Estimated by a model fitted to DFT

Compound & Symmetry & Case & Method & Remark & Result \\
\hline
germanium & - & P_Ge-N_i pair & ML-HSE06 & - & binding energy for E_F pinned at the valence band's top 0.15 eV \\
4H-SiC & - & first-neighbour pair formed by a vacancy left by a missing Si atom and Zn at a site normally held by C & estimated HSE06 & - & binding energy in the neutral charge state 4.33 eV \\
bixbyite In2O3 & - & interstitial Ti with charge +2 & surrogate r2SCAN & - & rate-limiting migration barrier 1.67 eV \\
hexagonal La2O3 & - & Nb-on-La substitution paired with a single K atom replacing La at nearest-neighbour distance & ML-estimated HSE06 & - & binding energy with the Fermi level at the conduction band's bottom -0.19 eV \\
In0.5Ga0.5As, with In and Ga in alternate (001) planes (the real alloy is mostly random) & - & single H interstitial directly beside an interstitial Cu atom & estimated HSE06 & shallow levels aren't counted & +2/0 thermodynamic level (from VBM) 0.52 eV \\
HfZrO4 & Pc & Ga on Hf's site next to Na on Zr's site, an ordered alloy & estimated HSE06 & shallow levels aren't counted & ε(-1/-2) − E_V 1.28 eV \\
zinc-blende GaAs & - & Ga_As-Y_Ga pair & surrogate HSE06 & shallow levels aren't counted & transition level below conduction band (0/-1) 0.74 eV \\
beta-Ga2O3 & C2/m & nearest-neighbour configuration of Li occupying one Ga site and substitutional Y on the Ga site & surrogate HSE06 & shallow levels aren't counted & (-1/-2) level measured from the valence band maximum 1.74 eV \\
AlAs & - & Ga interstitial carrying total charge +1, zinc-blende & estimated r2SCAN & - & migration barrier 1.22 eV \\
baddeleyite-type hafnia & - & sulfur substituting for oxygen next to a vanadium interstitial defect & ML-estimated HSE06 & shallow levels aren't counted & transition level below conduction band (+5/+3) 4.26 eV \\
zinc-blende GaP & - & vanadium diffusing interstitially, singly positive & surrogate HSE06 & - & migration barrier 1.1 eV \\
crystalline InGaZnO4, with Ga and Zn ordered in rows & - & O_i defect immediately neighbouring K substituting for Ga & estimated HSE06 & - & binding energy at E_F = the valence band's top 0.7 eV \\
MgO & Fm$\bar{3}$m & complex formed by vanadium in an interstitial position and a carbon-on-magnesium substitution & ML-predicted HSE & shallow levels aren't counted & E(1+/0) - E$_{VBM}$ 4.57 eV \\
beta-Si3N4 & - & Hf_Si substitutional defect and substitutional Te on the N site on neighbouring sites & ML-estimated HSE06 & - & neutral complex dissociation energy 1.58 eV \\
cubic InP & F-43m & P vacancy as a nearest neighbour of the K_i defect & ML-predicted HSE06 & shallow levels aren't counted & thermodynamic +2/0 level above the valence band 0.79 eV \\
WC-type TaN & - & Sn_N–V_N pair & ML-r2SCAN & - & migration barrier 5.4 eV \\